Predictions of a model fitted to DFT for real and hypothetical materials:

Task: estimate the ML-r2SCAN+U on a learned potential's paths result for interstitial oxygen (O_i) diffusion in orthorhombic BaTi2O4 (space group Cmcm, orthorhombic) (ion charge: -2, path: the easiest).
Answer: migration barrier Em 0.45 eV

Task: estimate the ML-HSE06+SOC result for In0.9375Al0.0625As0.875Sb0.125/MgS0.625Se0.1875Te0.1875 grown on InP(001) (remark: this method failed a lab check).
Answer: valence band offset of the first layer with respect to the second layer 1.63 eV

Q: What does ML-r2SCAN+rVV10 give for monoclinic KGaGeS4 (space group Cm, monoclinic)?
A: The shear modulus is 10.5 GPa.

Q: What does ML-r2SCAN meta-GGA give for triclinic Sr3Ta2NbAsO13 (space group P-1, triclinic)?
A: The me* is 2.8 m_e.